Learned estimates of DFT results for real and hypothetical materials:

ML-DFT-r2SCAN predicts that a-Fe0.76B0.19Nb0.05 (remark: a learned potential made the glass) has an energy of formation from the elements of 0.04 eV atom⁻¹. ML-DFT-r2SCAN gives a (121)-oriented CoNaSn surface (space group Pnma) a surface formation energy of 0.64 J m-2. ML-r²SCAN with HSE06 band edges predicts that CaMg2 on Si(001) (remark: this method failed a lab check) has an electron Schottky barrier of 0.17 eV. ML-r²SCAN with HSE06 band edges gives P on F's site in InNbF8 (space group P-1) (remark: further charges may be stable) an acceptor level (0/-1) above E_v of 5.24 eV. ML-r²SCAN+rVV10 predicts that amorphous P49Zr31Ti10Y10 oxide (remark: a learned potential made the glass) has a density (d) of 3.70 g/cm^3. ML-DFT-r2SCAN predicts that As10Ca11Cu12Ge3Sn2 (space group I4/mcm) has an electron-phonon resistivity at 300 K of 48 μΩ-cm. ML-r²SCAN+rVV10 gives melt-quenched amorphous lanthanum silicon oxynitride (La0.94Si0.06O1.151N0.253) (remark: a learned potential made the glass) an energy of formation from the elements of -3.19 eV atom⁻¹. ML-r²SCAN+rVV10 with HSE06 band edges predicts that a vacant antimony site in AuSbSe2 (space group R-3m) (in the growth that favours it most) (remark: further charges may be stable) has a defect formation enthalpy with the Fermi energy at midgap of 0.37 eV. ML-DFT-HSE06 gives As4Ca2Pd3Ru (space group P-4m2) an estimated electronic band gap of 0.00 eV. ML-HSE06+SOC predicts that the Hg0.3125Zn0.6875S/MgS interface on Ge(110) (remark: this method failed a lab check) has a CBO (MgS relative to Hg0.3125Zn0.6875S) of 1.38 eV. ML-r²SCAN+rVV10 predicts that Cu4Ge2MnSe6Tl (space group Pnma) has a modulus of elasticity in shear of 19.4 GPa. ML-r²SCAN with HSE06 band edges gives antisite strontium on the beryllium sublattice in BeN2Sr2 (space group I4/mmm) (remark: further charges may be stable) a donor level (+1/0) above E_v of 0.41 eV. ML-r²SCAN+U and HSE06 gives O5TeZn2 (space group C2/c) a high-frequency dielectric constant of 3.85. ML-DFT-r2SCAN predicts that Au15Mg2Zn7 (space group C2/m) has a plasma energy of 6.54 eV. ML-r²SCAN+U predicts that AgMnF6 (space group I4/mmm) has an E_form of -2.06 eV atom⁻¹. ML-DFT-r2SCAN predicts that a (001)-oriented GaMo2S3 surface (space group P4mm) has a surface formation energy of 0.22 J m-2. ML-r²SCAN+rVV10 gives amorphous Ba62Si21Y17 oxide (remark: a learned potential made the glass) a density (d) of 5.05 g/cm^3. ML-r²SCAN+rVV10 gives amorphous Te86Hf14 oxide (remark: a learned potential made the glass) a density (d) of 5.93 g/cm^3. ML-DFT-r2SCAN predicts that amorphous Ge42In30Sn28 oxide (remark: a learned potential made the glass) has a static relative permittivity of 12.3. ML-r²SCAN+rVV10 predicts that As2CuO4RbSeW (space group P21/m) has an E_form of -1.34 eV atom⁻¹. ML-HSE06+SOC predicts that the GaAs/Ge0.96875Sn0.03125 interface on GaAs(001) (remark: this method failed a lab check) has a VBO (GaAs relative to Ge0.96875Sn0.03125) of -0.64 eV. ML-r²SCAN+rVV10 gives a (10-10)-oriented S3Tb4Te surface (space group P63/mmc) a work function Φ of 3.10 eV. ML-DFT-r2SCAN predicts that a single platinum impurity atom in Rh (space group Fm-3m) has an impurity solution energy relative to its pure element of -0.08 eV. ML-DFT-r2SCAN gives Mg2N3Ta (space group P21/c) a direction-averaged phonon thermal conductivity of the isotopically pure crystal at 300 K from the Boltzmann transport equation with r2SCAN of 8.9 W m-1 K-1.